Estimates for ideal, clean interfaces

{"formula": "orthorhombic YGe3(021)/anti-ThCr2Si2-type La2BiO2(101) interface", "xc": "ML-r2SCAN+rVV10", "work of separation [J/m²]": 1.31}
{"formula": "hexagonal Ho(0001)/CsCl-type HoHg(111) interface", "xc": "ML-r2SCAN+rVV10", "work of separation [J/m²]": 2.53}
{"formula": "cubic LaPd3(100)/hexagonal MgB2(10-11) interface", "xc": "ML-r2SCAN+rVV10", "work of separation [J/m²]": 3.23}
{"formula": "hexagonal TaB2(0001)/monoclinic NbTe2(20-1) interface", "xc": "ML-r2SCAN+rVV10", "work of separation [J/m²]": 1.96}
{"formula": "monoclinic NbSe3(001)/tetragonal BaTe2(112) interface", "xc": "ML-r2SCAN+rVV10", "remark": "this method failed a lab check: work of separation", "work of separation [J/m²]": 0.57}
{"formula": "bcc W(100)/cubic CaSe(100) interface", "xc": "ML-r2SCAN+rVV10", "remark": "this method failed a lab check: work of separation", "work of separation [J/m²]": 1.29}
{"formula": "P6/mmm LaGa2(0001) on Fm-3m Au(100)", "xc": "ML-r2SCAN+rVV10", "work of separation [J/m²]": 2.92}
{"formula": "B-terminated ScB2(11−21) (aluminium diboride structure)/Al(001) interface", "xc": "ML-r2SCAN+rVV10", "remark": "this method has passed no lab check, and failed one on pairs that react", "work of separation [J/m²]": 2.95}
{"formula": "tetragonal ZnGeP2(110)/rock-salt MgO(100) interface", "xc": "ML-r2SCAN+rVV10", "work of separation [J/m²]": 0.38}
{"formula": "cubic YMg(100)/cubic ScAl3(100) interface", "xc": "ML-r2SCAN+rVV10", "work of separation [J/m²]": 2.47}
{"formula": "cubic Ir3Ge7(110)/rock-salt KI(110) interface", "xc": "ML-r2SCAN+rVV10", "remark": "this method failed a lab check: work of separation", "work of separation [J/m²]": 0.52}
{"formula": "Cu(111) on Sr-ended SrVO3(001) (cubic perovskite structure)", "xc": "ML-r2SCAN+rVV10", "remark": "this method has passed no lab check, and failed one on pairs that react", "work of separation [J/m²]": 1.04}
{"formula": "tetragonal Ti5Te4(100)/cubic PbS(110) interface", "xc": "ML-r2SCAN+rVV10", "remark": "this method failed a lab check: work of separation", "work of separation [J/m²]": 0.41}
{"formula": "perovskite Ti3AlC(100)/C15 PrMg2(110) interface", "xc": "ML-r2SCAN+rVV10", "work of separation [J/m²]": 2.33}
{"formula": "orthorhombic Ni2Ge(100)/tetragonal Bi2O2Se(103) interface", "xc": "ML-r2SCAN+rVV10", "remark": "this method failed a lab check: work of separation", "work of separation [J/m²]": 1.27}
{"formula": "tetragonal Pd4Se(001)/cubic CaO(100) interface", "xc": "ML-r2SCAN+rVV10", "remark": "this method failed a lab check: work of separation", "work of separation [J/m²]": 1.31}
{"formula": "tetragonal Ta3B2(111)/rhombohedral MoS2(0001) interface", "xc": "ML-r2SCAN+rVV10", "remark": "this method failed a lab check: work of separation", "work of separation [J/m²]": 1.36}
{"formula": "Im-3m Mo(111) on P4/nmm LaCuOSe(100)", "xc": "ML-r2SCAN+rVV10", "remark": "this method failed a lab check: work of separation", "work of separation [J/m²]": 2.01}
{"formula": "orthorhombic Nb2C(201)/MAX-phase Ti2AlN(0001) interface", "xc": "ML-r2SCAN+rVV10", "work of separation [J/m²]": 4.57}
{"formula": "anti-ThCr2Si2-type Gd2BiO2(103)/tetragonal Ti2N(210) interface", "xc": "ML-r2SCAN+rVV10", "work of separation [J/m²]": 2.72}
{"formula": "fcc Pd(111)/hexagonal Hf(10-11) interface", "xc": "ML-r2SCAN+rVV10", "work of separation [J/m²]": 5.28}
{"formula": "P63/mcm Zr5Al3C(10-10) on Pm-3m NdHg(100)", "xc": "ML-r2SCAN+rVV10", "work of separation [J/m²]": 2.63}
{"formula": "CrB-type NiB(010)/ferroelectric orthorhombic ZrO2(110) interface", "xc": "ML-r2SCAN+rVV10", "remark": "this method failed a lab check: work of separation", "work of separation [J/m²]": 1.17}
{"formula": "Pmmn CrSBr(001) on P41212 TeO2(101)", "xc": "ML-r2SCAN+rVV10", "work of separation [J/m²]": 0.2}